crystal; method; remark; estimated Tauc gap [eV]
non-crystalline germanium-arsenic-tellurium (47 at.% Ge, 17 at.% As and 36 at.% Te); ML-r2SCAN with HSE06's shift; "a learned potential made the glass; this method failed a lab check"; 0.37
non-crystalline germanium-selenium-sulfur (4 at.% Ge, 70 at.% Se and 26 at.% S); ML-r2SCAN with HSE06's shift; "a learned potential made the glass; this method failed a lab check"; 1.67
non-crystalline Si17Ta11.5B3.5O68; ML-r2SCAN with HSE06's shift; "a learned potential made the glass; this method failed a lab check"; 5.21
non-crystalline Zn33.6Hf4.4Ta3.1P2.6O56.4; ML-r2SCAN with HSE06's shift; "a learned potential made the glass; this method failed a lab check"; 3.31
amorphous Zr40Hf30N30 oxide; ML-r2SCAN with HSE06's shift; "a learned potential made the glass; this method failed a lab check"; 4.14
non-crystalline P18.9Ga11.6Si1.6O67.9; ML-r2SCAN with HSE06's shift; "a learned potential made the glass; this method failed a lab check"; 5.89
non-crystalline Zn34.5Sr11.2Si2.9O51.5; ML-r2SCAN with HSE06's shift; "a learned potential made the glass; this method failed a lab check"; 2.76
non-crystalline strontium-germanium-selenium (19 at.% Sr, 4 at.% Ge and 77 at.% Se); ML-r2SCAN with HSE06's shift; "a learned potential made the glass; this method failed a lab check"; 1.72